Surrogate-model predictions for possibly hypothetical materials.

Calculations on the orthorhombic AlInN2(010) [wurtzite (10-10)]/cubic ScSe(100) interface with ML-r2SCAN+rVV10 (remark: this method failed a lab check) yield an ideal work of separation of 1.87 J/m².
With ML-r2SCAN with HSE06 band edges, we obtain for silicon at the aluminum position (Si_Al) in orthorhombic Ag2AlF5 [Immm, #71] (remark: further charges may be stable) a (-1/0) acceptor level above the valence band of 3.72 eV.